Estimates, from a fitted model

Table. ML-estimated band gap energy [eV].
rhombohedral AgIn0.96Sn0.04O2 (space group R-3m): 2.9
CrCuIn2Se4: 0.9
Tb3GaNiSe7: 1.3
CuCClN0.8O0.2I0.01: 3.1
ZnSbAgS3: 1.9
BaCo0.8Ni0.2S2: 0.9
IBr3: 1.8
Bi0.6In0.4Br3: 2.6
CsV2Se4Au6S8: 1.0
VAgCl2O8: 2.6
Ni4Cu3SrO12: 0.14
BaLuCu0.92Ag0.08S3 (space group Pnma): 2.4
Sn2SeO5: 3.2
Ag2NaSbS4: 2.2
MnGe0.76Mo0.24O3: 2.9
Zr0.8Sn0.2O2: 5.1
KSe: 1.7
CaEuO2: 1.9
Al1.25Ga0.79S3: 3.4
monoclinic Sr2NaSb3O10 (space group P21/m): 3.9
YbTe2Ag: 0.9
MoPNF9: 3.9
CsPbI2.93Br0.07: 1.8
BaBrO2As: 3.9
Cs4SbIn3Se7: 2.1
rhombohedral YbKO2 (space group R-3m): 4.4
Mg0.99Zn0.01Te: 3.5
Pr2Rb6PBr3Cl12: 4.5
Sb2Se0.13S2.87: 1.6
SnS0.9O0.1: 1.2
BiK: 0.20
RbY2AsS7: 2.5